A fitted model's guesses for possibly hypothetical materials:

trigonal CsInGa2Cl8 in P-3 by ML-r2SCAN+rVV10 -> CBM effective mass 0.80 m_0
orthorhombic YSc2IrO8 in Cmmm, neutral yttrium vacancy, Y-rich conditions by ML-DFT-r2SCAN -> defect formation enthalpy ΔH_f 12.19 eV